formula & symmetry & theory & mean linear thermal expansion coefficient at 300 K from r2SCAN [10⁻⁶/K] \\
\hline
Sr2Al5Pd3 & P4mm & ML-r²SCAN, quasi-harmonic to first order & 13.6 \\